Estimates, from a fitted model

For each compound: ML-estimated energy gap [electron volts]; ML-estimated formation enthalpy per atom [eV/atom]; ML-estimated thermal conductivity [W/(m K)]
Sr2RbICl2 = 1.9 -2.01 4.44
In0.06Sc0.94BiO3 = 3.1 -2.49 1.68
KPrZnTe3 = 1.7 -1.23 0.87
K0.2Na0.8F = 10.7 -2.97 6.6
La3AgGeS7 = 2.6 -1.74 0.95
FeF0.04Cl1.96 = 3.8 -1.20 2.43
ZnLi10Si2Te2O16 = 4.9 -2.28 1.85
Sr1.99Ca0.01MgSi2O7 = 7.1 -3.37 2.28
Y0.3Al0.7N = 4.1 -1.65 6.6
Ca2MnAg1.86S1.9Mo0.1O2 = 1.6 -1.76 1.47
In9Ce3C2O22 = 3.4 -2.29 2.19
Ba2PSnAgS6 = 2.4 -1.17 0.51
MoIn3ZnNd3O13 = 3.1 -2.60 1.67
Ag2GeS2Se = 1.7 -0.28 0.215
Zr0.97Ba0.03NiSn = 0.50 -0.75 8.6
AsTeI = 1.3 -0.11 1.28